tetragonal LiBe$_2$BO$_4$ (space group I$\bar{4}$, no. 82), (123)-oriented surface, from the bulk band edges by ML-DFT-HSE06 => ionization potential 8.4 eV
InOsO4 (space group I41md), (103) surface, from the bulk band edges by ML-DFT-HSE06 => ionization potential 6.8 eV
rhombohedral KScTe$_2$ (space group R$\bar{3}$m, no. 166), (01$\bar{1}$11)-oriented surface, from the bulk band edges by ML-r2SCAN+rVV10 => ionization potential 4.4 eV
monoclinic Cs$_2$NaTlO$_3$ (space group P2$_1$/c, no. 14), (100)-oriented surface, from the bulk band edges by ML-DFT-HSE06 => ionization potential 3.8 eV
monoclinic Na$_6$(PO$_4$)$_2$·H$_2$O (space group C2/c, no. 15), (110)-oriented surface, from the bulk band edges by ML-DFT-r2SCAN => ionization potential 6.1 eV
orthorhombic La$_3$NbO$_7$ (space group C222$_1$, no. 20), (011)-oriented surface, from the bulk band edges by ML-DFT-r2SCAN => ionization potential 6.0 eV
tetragonal PrBi$_2$O$_4$I (space group P4/mmm, no. 123), (001)-oriented surface, from the bulk band edges by ML-r2SCAN+U (remark: 4f levels left out) => ionization potential 6.9 eV
Sb2O2(TeO3) (space group Aem2), (100) surface, from the bulk band edges by ML-r2SCAN+rVV10 => ionization potential 5.6 eV
orthorhombic Na$_2$TiO$_3$ (space group Pca2$_1$, no. 29), (100)-oriented surface, from the bulk band edges by ML-DFT-HSE06 => ionization potential 5.9 eV
C38H36 (space group P-1), (021) surface, from the bulk band edges by ML-DFT-HSE06 => ionization potential 5.5 eV
orthorhombic CaSi$_2$Ga$_2$O$_8$ (space group Pnma, no. 62), (101)-oriented surface, from the bulk band edges by ML-DFT-r2SCAN => ionization potential 7.6 eV
CsHgGeSe3 (space group C2/m), (010) surface, from the bulk band edges by ML-DFT-HSE06 => ionization potential 5.4 eV
Al4As3Sb (space group P-43m), (110) surface, from the bulk band edges by ML-DFT-HSE06 => ionization potential 5.4 eV
hexagonal Ba$_3$Ra$_3$Mo$_4$O$_{18}$ (space group P$\bar{6}$, no. 174), (10$\bar{1}$0)-oriented surface, from the bulk band edges by ML-DFT-r2SCAN => ionization potential 5.8 eV
trigonal ZnScGaF$_6$ (space group P312, no. 149), (11$\bar{2}$0)-oriented surface, from the bulk band edges by ML-DFT-r2SCAN => ionization potential 6.8 eV
Bi3YO6 (space group R-3), (14-50) surface, from the bulk band edges by ML-DFT-HSE06 => ionization potential 5.3 eV